Estimated by a model fitted to DFT

Formula  Space group  Case  Theory  Remark  Result
bixbyite In2O3  Ia-3  Sc on In's site next to interstitial Cr  ML-predicted HSE06  shallow levels aren't counted  transition level above valence band (+2/+1) 2.17 eV
monoclinic HfO2  P21/c  B_Hf-Be_i pair  ML-estimated HSE06  shallow levels aren't counted  -2/-3 thermodynamic level (from VBM) 5.43 eV
2H-WS2  P63/mmc  zirconium in place of one tungsten atom next to an extra, interstitial hydrogen atom  ML-predicted HSE06  shallow levels aren't counted  transition level above valence band (0/-1) 0.02 eV
α-quartz SiO2  -  Ga on the O sublattice and a single Br atom replacing O on neighbouring sites  ML-HSE06  shallow levels aren't counted  +2/+1 level relative to the VBM 2.64 eV
3C-SiC  -  P atom occupying a C site beside Be substituting for Si  ML-HSE06  shallow levels aren't counted  ε(+1/0) − E_V 0.15 eV
silicon  -  extra Co atom between lattice sites and one Fe atom in an interstitial position side by side  estimated HSE06  shallow levels aren't counted  +2/+1 thermodynamic level (from VBM) 0.27 eV
HfSiO4  I41/amd  Ga on Si's site next to a vacancy of Hf  ML-predicted HSE06  shallow levels aren't counted  ε(0/-1) above the valence band maximum 1.49 eV
diamond  -  interstitial Mn with N on the C sublattice as its nearest neighbour  ML-HSE06  shallow levels aren't counted  transition level above valence band (+1/0) 3.23 eV